Estimates for ideal, clean interfaces

Formula; Method; Remark; W_sep [J/m2]
tetragonal Ni3P(110) on trigonal Ti6O(0001); ML-r²SCAN+rVV10; -; 4.38
hexagonal Zr(0001) on orthorhombic CaZrO3(100); ML-r²SCAN+rVV10; this method failed a lab check: work of separation; 2.27
I4/mmm Pt2Si(101) on I4/mmm TiAl3(101); ML-r²SCAN+rVV10; -; 3.45
tetragonal MoO2(001) on cubic MgTe2(100); ML-r²SCAN+rVV10; this method failed a lab check: work of separation; 0.8
tetragonal MoO2(100) on orthorhombic Fe3Al2Si4(010); ML-r²SCAN+rVV10; -; 2.15
β-CdUO4(010) on wurtz-stannite AgCd2GaS4(100); ML-r²SCAN+rVV10; -; 0.72
hexagonal LiPd(0001) on trigonal Ge2As2Te5(0001); ML-r²SCAN+rVV10; this method failed a lab check: work of separation; 2.15
Fdd2 Sr3As4(010) on P-3m1 SrMg2Bi2(10-11); ML-r²SCAN+rVV10; -; 0.61
monoclinic TaSe3(001) on cubic NiAl(110); ML-r²SCAN+rVV10; -; 1.07
P-62m TaN(10-10) on I4/m Zr5Te4(110); ML-r²SCAN+rVV10; -; 2.19
Sc(0001) on a Mo2C(101) substrate; ML-r²SCAN+rVV10; this method has passed no lab check, and failed one on pairs that react; 4.28
orthorhombic CrB(021) on zircon-type HfSiO4(110); ML-r²SCAN+rVV10; this method failed a lab check: work of separation; 2.04
hexagonal LaCu2(0001) on hexagonal Cr2AlC(0001); ML-r²SCAN+rVV10; -; 3.75
C15 YRh2(110) on vacancy-ordered double perovskite Cs2ZrCl6(110); ML-r²SCAN+rVV10; this method failed a lab check: work of separation; 0.65
cubic Laves phase PrPt2(110) on rhombohedral LaAlO3(01-12); ML-r²SCAN+rVV10; this method failed a lab check: work of separation; 2.11
Au(111) on a SrO(110) substrate; ML-r²SCAN+rVV10; this method failed a lab check: a work of adhesion's change between two substrates; 1.1
orthorhombic Cs2Se3(010) on trigonal MgI2(01-11); ML-r²SCAN+rVV10; -; 0.23
Pm-3m PdCu3(111) on Fm-3m Cu(100); ML-r²SCAN+rVV10; -; 3.37
cubic Nb3Sn(110) on orthorhombic Y3Ge5(010); ML-r²SCAN+rVV10; -; 3.4
orthorhombic NiGe(001) on rhombohedral CuGaO2(11-20); ML-r²SCAN+rVV10; this method failed a lab check: work of separation; 1.38
Pm-3m HfIr3(111) on P63/mmc Ru(0001); ML-r²SCAN+rVV10; -; 6.1
orthorhombic ScGe(010) on tetragonal LaCuOSe(101); ML-r²SCAN+rVV10; this method failed a lab check: work of separation; 1.51
cubic CoGa(110) on cubic RbCl(100); ML-r²SCAN+rVV10; this method failed a lab check: work of separation; 0.3
cubic GeTe(100) on cubic FeSi(100); ML-r²SCAN+rVV10; -; 2.18